# Machine-learning estimates (not first-principles results)

MgZrO3 in R3c, interstitial H | an ML model of the study of a defect (r2SCAN, against HSE06's band edges) (remark: further charges may be stable) | ΔH_f of the defect at E_F = E_VBM + E_g/2 in its most favorable growth limit: 0.95 eV
K3NbSe4 in Pnma, interstitial nickel atom (Ni_i), under the most favorable growth conditions for the defect | ML-r2SCAN+rVV10 with HSE06 band edges (remark: further charges may be stable) | defect formation enthalpy with the Fermi energy at midgap: 1.29 eV
Pb5Ti5O14 in P1, substitutional fluorine impurity at the oxygen site (F_O), under the most favorable growth conditions for the defect | ML-r2SCAN with HSE06 band edges (remark: further charges may be stable) | defect formation enthalpy with the Fermi energy at midgap: 0.86 eV
gallium nitride in P63mc, interstitial hydrogen atom (H_i) | an ML model of the study of a defect (r2SCAN, against HSE06's band edges) (remark: further charges may be stable) | ΔH_f of the defect at E_F = E_VBM + E_g/2 in its most favorable growth limit: 1.99 eV
Cu2SiTe3 in Cc, interstitial tantalum atom (Ta_i) | an ML model of the study of a defect (r2SCAN+rVV10, against HSE06's band edges) (remark: further charges may be stable) | ΔH_f of the defect at E_F = E_VBM + E_g/2 in its most favorable growth limit: 3.69 eV
zinc oxide in Fm-3m, interstitial aluminum atom (Al_i) | an ML model of the study of a defect (r2SCAN, against HSE06's band edges) (remark: further charges may be stable) | ΔH_f of the defect at E_F = E_VBM + E_g/2 in its most favorable growth limit: 1.66 eV
magnesium selenide in Fm-3m, substitutional aluminum impurity at the magnesium site (Al_Mg), under the most favorable growth conditions for the defect | ML-r2SCAN with HSE06 band edges (remark: further charges may be stable) | defect formation enthalpy with the Fermi energy at midgap: 0.16 eV
ordered BeTe0.75Se0.25 in P-4m2, selenium-site vacancy (V_Se), under the most favorable growth conditions for the defect | ML-r2SCAN with HSE06 band edges (remark: further charges may be stable) | defect formation enthalpy with the Fermi energy at midgap: 3.17 eV
CuIn3P2Te2 in P-4m2, substitutional iron impurity at the copper site (Fe_Cu), under the most favorable growth conditions for the defect | ML-r2SCAN+rVV10 with HSE06 band edges (remark: further charges may be stable) | defect formation enthalpy with the Fermi energy at midgap: 0.90 eV
Ag2AlBSe4 in I-4, interstitial H, in the growth that favours it most | ML-r2SCAN with HSE06 band edges (remark: further charges may be stable) | defect formation enthalpy with the Fermi energy at midgap: 1.62 eV
NaBa2WO4N in P4mm, tungsten-site vacancy (V_W), under the most favorable growth conditions for the defect | ML-r2SCAN with HSE06 band edges (remark: further charges may be stable) | defect formation enthalpy with the Fermi energy at midgap: 5.02 eV
CsNbB2O6 in Pmn21, substitutional barium impurity at the cesium site (Ba_Cs), under the most favorable growth conditions for the defect | ML-r2SCAN with HSE06 band edges (remark: further charges may be stable) | defect formation enthalpy with the Fermi energy at midgap: -0.86 eV
SrCa5S6 in C2/m, Sn on S's site, in the growth that favours it most | ML-r2SCAN+rVV10 with HSE06 band edges (remark: further charges may be stable) | defect formation enthalpy with the Fermi energy at midgap: 2.61 eV
YBS3O12 in C2/c, interstitial hydrogen atom (H_i), under the most favorable growth conditions for the defect | ML-r2SCAN with HSE06 band edges (remark: further charges may be stable) | defect formation enthalpy with the Fermi energy at midgap: 1.72 eV
spinel ZnSc2O4, substitutional gallium impurity at the oxygen site (Ga_O) | an ML model of the study of a defect (r2SCAN, against HSE06's band edges) (remark: further charges may be stable) | ΔH_f of the defect at E_F = E_VBM + E_g/2 in its most favorable growth limit: 3.44 eV
Mn3SnB3AsO14 in P1, interstitial hydrogen atom (H_i) | an ML model of the study of a defect (r2SCAN, against HSE06's band edges) (remark: further charges may be stable) | ΔH_f of the defect at E_F = E_VBM + E_g/2 in its most favorable growth limit: 0.39 eV
indium nitride in P63mc, interstitial hydrogen atom (H_i) | an ML model of the study of a defect (r2SCAN, against HSE06's band edges) (remark: further charges may be stable) | ΔH_f of the defect at E_F = E_VBM + E_g/2 in its most favorable growth limit: 0.17 eV
TlNdSe2 in R-3m, selenium-site vacancy (V_Se), under the most favorable growth conditions for the defect | ML-r2SCAN+rVV10 with HSE06 band edges (remark: further charges may be stable) | defect formation enthalpy with the Fermi energy at midgap: 2.74 eV
SrP3 in C2/m, substitutional titanium impurity at the phosphorus site (Ti_P), under the most favorable growth conditions for the defect | ML-r2SCAN with HSE06 band edges (remark: further charges may be stable) | defect formation enthalpy with the Fermi energy at midgap: 2.30 eV
1:2 ordered perovskite barium magnesium niobate, substitutional lithium impurity at the magnesium site (Li_Mg), under the most favorable growth conditions for the defect | ML-r2SCAN with HSE06 band edges (remark: further charges may be stable) | defect formation enthalpy with the Fermi energy at midgap: -0.18 eV
TeSe in P1, As on Se's site, in the growth that favours it most | ML-r2SCAN+rVV10 with HSE06 band edges (remark: further charges may be stable) | defect formation enthalpy with the Fermi energy at midgap: 0.49 eV
C12H8N2O4S in C2/c, Cl on O's site, in the growth that favours it most | ML-r2SCAN with HSE06 band edges (remark: further charges may be stable) | defect formation enthalpy with the Fermi energy at midgap: 1.52 eV
Cu6Ba3Sn3Se4Te8 in Cm, substitutional praseodymium impurity at the barium site (Pr_Ba), under the most favorable growth conditions for the defect | ML-r2SCAN with HSE06 band edges (remark: further charges may be stable) | defect formation enthalpy with the Fermi energy at midgap: 0.86 eV